Machine-learning estimates, not calculations

Compound & Space group & System & Theory & Result \\
\hline
hexagonal GeO2 & - & nearest-neighbor pair of a vacant Ge site and Be in place of one Ge atom & surrogate HSE06 & energy released by the reaction Be_Ge(-2) + v_Ge(-2) → Be_Ge–v_Ge(-4) -1.28 eV \\
β-Ga2O3 & - & complex of a single Re atom replacing Ga and Sn at a site normally held by Ga at nearest-neighbour separation & ML-predicted HSE06 & binding energy (positive if they attract) (between neutral defects) -0.01 eV \\
h-BN & P63/mmc & nearest-neighbor pair of a K_i interstitial and a missing N atom & ML-HSE06 & energy released by the reaction v_N(+1) + K_i(+1) → v_N–K_i(+2) -0.33 eV \\
m-HfO2 & - & nearest-neighbour pair of the Be interstitial and Al substituting for Hf & surrogate HSE06 & binding energy with the Fermi level at mid-gap 1.47 eV \\